Q: What does ML-r²SCAN+rVV10 give for Im-3m Cs(111) on top of R-3m Bi4Se3(0001) (remark: this method failed a lab check)?
A: The W_sep is 0.85 J/m^2.

Q: What does ML-r²SCAN+rVV10 give for R-3m KPrTe2(0001) on top of R3m InGaZnO4(11-20) (remark: this method failed a lab check)?
A: The W_sep is 0.50 J/m^2.

Q: What does ML-r²SCAN+rVV10 give for P-43m Cu3VS4(100) on top of P-3m1 SrMg2Bi2(0001), lattice match 2 (remark: this method failed a lab check)?
A: The W_sep is 0.95 J/m^2.

Task: estimate the ML-r²SCAN+rVV10 result for Pm-3m CuAu3(110) on top of Im-3m Ta(110) (remark: this method failed a lab check).
Answer: W_sep 4.13 J/m^2

Q: What does ML-r²SCAN+rVV10 give for P-421m BaTe3(100) on top of P312 SrGeTeO6(0001) (remark: this method failed a lab check)?
A: The W_sep is 0.21 J/m^2.

Q: What does ML-r²SCAN+rVV10 give for Pm-3m KHgF3(100) on top of Pm-3m BaSnO3(110), lattice match 2 (remark: this method failed a lab check)?
A: The W_sep is 1.88 J/m^2.

Q: What does ML-r²SCAN+rVV10 give for F-43m CdTe(111)B on top of F-43m CdTe(110) (remark: this method failed a lab check)?
A: The W_sep is 0.52 J/m^2.

Task: estimate the ML-r²SCAN+rVV10 result for P4/nmm LaCuOSe(101) on top of I4/mmm Ba2SnO4(001) (remark: this method failed a lab check).
Answer: W_sep 0.81 J/m^2

Q: What does ML-r²SCAN+rVV10 give for Ibam Ba2ZnAs2(010) on I4/mcm Zr2Si(001) (remark: this method failed a lab check)?
A: The W_sep is 1.54 J/m^2.

Q: What does ML-r²SCAN+rVV10 give for R-3c Al2O3(0001) on top of Pnma PbCl2(001) (remark: this method failed a lab check)?
A: The W_sep is 0.92 J/m^2.

Q: What does ML-r²SCAN+rVV10 give for Fm-3m Ba2MgWO6(100) on top of Cc Cu2SiS3(010) (remark: this method failed a lab check)?
A: The W_sep is 1.06 J/m^2.

Q: What does ML-r²SCAN+rVV10 give for Fm-3m ZrC(100) on top of Fd-3m C(100), lattice match 3 (remark: this method failed a lab check)?
A: The W_sep is 2.72 J/m^2.

Task: estimate the ML-r²SCAN+rVV10 result for I4/mmm Ba2ZnN2(101) on top of P-3m1 La2O2S(0001) (remark: this method failed a lab check).
Answer: W_sep 0.71 J/m^2

Q: What does ML-r²SCAN+rVV10 give for Immm Nb3B4(001) on top of Fd-3m Ge(110), lattice match 2 (remark: this method failed a lab check)?
A: The W_sep is 3.27 J/m^2.

Task: estimate the ML-r²SCAN+rVV10 result for C2/m NbSb2(20-1) on top of R-3c Al2O3(01-12), lattice match 2 (remark: this method failed a lab check).
Answer: W_sep 0.54 J/m^2

Task: estimate the ML-r²SCAN+rVV10 result for I4/mmm WSi2(001) on top of R-3c TeO3(01-12), lattice match 4 (remark: this method failed a lab check).
Answer: W_sep 5.17 J/m^2

Task: estimate the ML-r²SCAN+rVV10 result for Fm-3m MgO(100) on top of P63/mmc Ru(0001), lattice match 2 (remark: this method failed a lab check).
Answer: W_sep 1.11 J/m^2

Q: What does ML-r²SCAN+rVV10 give for I-42d MgGeP2(110) on top of F-43m AgI(110), lattice match 2 (remark: this method failed a lab check)?
A: The W_sep is 0.51 J/m^2.

Q: What does ML-r²SCAN+rVV10 give for I-42d ZnGeAs2(110) on top of P63/mmc Sr(0001) (remark: this method failed a lab check)?
A: The W_sep is 1.76 J/m^2.

Task: estimate the ML-r²SCAN+rVV10 result for P43212 Y2Ge2O7(100) on P63/mmc Ti2InN(0001) (remark: this method failed a lab check).
Answer: W_sep 3.54 J/m^2

Task: estimate the ML-r²SCAN+rVV10 result for P63/mmc Ta3AlC2(0001) on top of Pbcm PbO(100) (remark: this method failed a lab check).
Answer: W_sep 1.33 J/m^2

Q: What does ML-r²SCAN+rVV10 give for P-3m1 ThCu2P2(0001) on top of Fm-3m Al(111) (remark: this method failed a lab check)?
A: The W_sep is 1.48 J/m^2.

Task: estimate the ML-r²SCAN+rVV10 result for Pm-3m PbTiO3(110) on top of I-42d CuGaS2(110) (remark: this method failed a lab check).
Answer: W_sep 1.20 J/m^2

Q: What does ML-r²SCAN+rVV10 give for R-3m Sb2Te3(0001) on I-42d CuInSe2(110), fit 2 (remark: this method failed a lab check)?
A: The W_sep is 0.28 J/m^2.